Machine-learning estimates, not calculations

We ran ML-HSE06 on the nearest-neighbour configuration of a single Ni interstitial and the N_O substitutional defect in monoclinic HfO2 in P21/c and found that its binding energy (positive if they attract) (between neutral defects) is 2.44 eV.

We ran surrogate HSE06 on the nearest-neighbour pair of a vacancy left by a missing Si atom and Sn on the C sublattice in 4H-SiC and found that its binding energy when E_F lies at mid-gap is 4.2 eV.

We ran surrogate HSE06 on the F_O substitutional defect with O at an interstitial site as its nearest neighbour in α-quartz SiO2 and found that its binding energy of the complex formed via F_O(+1) + O_i(0) → F_O–O_i(+1) is 0.71 eV.

When interstitial Mn beside substitutional Ga on the Al sublattice in θ-Al2O3 is calculated with ML-predicted HSE06, the binding energy for Ga_Al(0) + Mn_i(0) → Ga_Al–Mn_i(0) is 0.15 eV.

We ran estimated HSE06 on Al on Ga's site next to N on As's site in zinc-blende GaAs and found that its binding energy (positive if they attract) (Al_Ga(0) + N_As(0) → Al_Ga–N_As(0)) is 0.27 eV.